Compound  Symmetry  System  Theory  Remark  Result
MoO(SO4)  P21/m  -  ML-r2SCAN+U  -  E_form -1.7 eV/atom
Sc5Sb2P  Pnma, #62  -  ML-DFT (r2SCAN)  -  shear elastic modulus 49 GPa
Ca4SiP4  P42/nmc  interstitial P  ML-r2SCAN with HSE06 band edges  further charges may be stable  (+/0) thermodynamic transition level above the valence band edge 0.8 eV
V3Pt/diamond(111) stack  -  -  ML-r2SCAN with HSE06 band edges  this method failed a lab check  electron barrier height 3.8 eV
glassy Si–La–Al–O–N (30.5 at.% Si, 5.3 at.% La, 1.9 at.% Al, 43.6 at.% O and 18.7 at.% N)  -  -  ML-DFT (r2SCAN)  a learned potential made the glass  ε(0) 8
Ca3GaN3  C2/m, #12  -  ML-DFT-PBEsol  -  E_form -0.9 eV/atom
La2IrSi3  C2221  (301) surface  ML-DFT (r2SCAN)  -  WF 3.5 eV
AlIr2O6  P321  -  ML-DFT (r2SCAN)  without LO-TO splitting  top zone-centre optical mode 743 cm-1
ScSn3O7(OH)  P4mm  -  ML-r2SCAN+U  -  E_form -2.2 eV/atom
glassy Si–Mg–Sr–O (27.3 at.% Si, 5.5 at.% Mg, 3.6 at.% Sr and 63.6 at.% O)  -  -  ML-DFT (r2SCAN)  a learned potential made the glass  formation energy -3.0 eV/atom
amorphous Fe58Ni25Zr17  -  -  ML-DFT (r2SCAN)  a learned potential made the glass  formation energy 0.0 eV/atom
glassy Si–Al–O–N (20.6 at.% Si, 19.8 at.% Al, 37.6 at.% O and 22.1 at.% N)  -  -  an ML model of a learned potential  -  density (d) 2.8 g/cm^3
Li2Ta5Os3Rh3Al2Sn3  C2, #5  -  ML-DFT (r2SCAN)  -  B0 195 GPa
V3Pt/InAlP2(001) stack  -  -  ML-r2SCAN with HSE06 band edges  this method failed a lab check  electron barrier height 1.1 eV
Hf6Ir7Ga16  Fm-3m, #225  -  ML-DFT (r2SCAN)  -  shear elastic modulus 59 GPa
monolayer PbI2 on Sb(0001)  -  -  ML-r2SCAN+rVV10 with HSE06 band edges  this method failed a lab check  electron barrier height 0.1 eV
NpCCl  R-3m  -  ML-r2SCAN+rVV10  -  plasma energy 1.4 eV
AsSb3S6  R-3m  (0001) surface, from the bulk band edges  ML-hybrid DFT (HSE06)  -  VBM depth below vacuum 6.1 eV
amorphous SiO2/HfO2 with a mixed-oxide dipole layer (75% Ba, 25% V)  -  -  ML-DFT (r2SCAN)  a learned potential made the glass; this method failed a lab check; the HfO2 is largely crystalline  ΔVth -1.14 V
Ta4SiSnO13  I-4, #82  -  ML-DFT (r2SCAN)  -  conduction-band effective mass 2.7 mₑ
Ca6Ni3Sn5Pd12  Pmmm, #47  -  ML-DFT (r2SCAN)  -  plasma energy 3.0 eV
YCu2Ag15Ru3  P4/mmm, #123  -  ML-DFT (r2SCAN)  -  B0 117 GPa
ZnS0.6875Te0.3125/In0.1875Al0.8125P on AlAs0.125P0.875(001)  -  -  ML-HSE06+SOC  this method failed a lab check  conduction band discontinuity ΔEc (positive if higher in In0.1875Al0.8125P) -0.3 eV
Hf12Nb24As3Se3S6N26  Pmm2, #25  -  ML-DFT (r2SCAN)  -  E_form -1.5 eV/atom